Surrogate-model predictions for known or invented materials (not first-principles results)

ML-r²SCAN with HSE06 band edges run on KO8SbV2 (#62), Ca_{K} defect, in the growth environment that most promotes this defect (remark: further charges may be stable) finished: formation energy with Fermi level in mid gap = 0.03 eV
ML-r2SCAN run on B2AlN3 (Cmc21) finished: electronic permittivity = 4.44
ML-r²SCAN+rVV10 with HSE06 band edges run on Ir(100) [Fm-3m]/Bi2O3(010) [P21/c] interface (remark: this method failed a lab check) finished: electron barrier = 1.44 eV
ML-r²SCAN+rVV10 run on Ir(110) [Fm-3m]/SiC2N4(111) [Pn-3m] (remark: this method failed a lab check) finished: work of separation = 1.74 J/m²
ML-r2SCAN run on AlBF4 (#31) finished: hole mass = 2.61 m_e
ML-r²SCAN with hybrid band edges run on amorphous Mg0.7Hf0.3O1.3/SiGe3 heterojunction (remark: a learned potential made the glass; this method failed a lab check) finished: electron barrier = 2.35 eV
ML-DD-RSH-CAM run on ordered MgTe0.75S0.25 (#31), F_{S} defect (remark: further charges may be stable) finished: transition level above valence band (0/-1) = 2.88 eV
ML-r²SCAN+rVV10 run on CdGeAs2(101) [I-42d]/BaSnF6(11-20) [R-3] (remark: this method failed a lab check) finished: work of separation = 0.27 J/m²
ML-r²SCAN+rVV10 with HSE06 band edges run on film of Cs2TeBr6(111) [Fm-3m] on Ge2Sb2Te5(0001) [P-3m1] finished: valence offset (film less substrate) = -1.74 eV
ML-r2SCAN run on amorphous Ge17S45Te38 (remark: a learned potential made the glass) finished: static dielectric constant = 13.8
ML-r2SCAN run on GeNbO6Sc (#102), (100)-oriented surface, from the bulk band edges finished: ionization potential = 8.02 eV
ML-r2SCAN run on Sn (Fm-3m), dilute Hf solute finished: heat of solution from its element = 0.79 eV
ML-r2SCAN run on amorphous B8Fe89P3 (remark: a learned potential made the glass) finished: formation energy = 0.06 eV/atom
ML-r²SCAN+rVV10 run on amorphous Y0.63Ba0.23B0.07Bi0.07O1.385 (remark: a learned potential made the glass) finished: density = 5.36 g/cm³
ML-r2SCAN run on amorphous Ag32S27Se6Te35 (remark: a learned potential made the glass) finished: static dielectric constant = 27.2
ML-r²SCAN+U and HSE06 run on Al2F18Mg3NiY2 (#187) finished: electronic permittivity = 2.09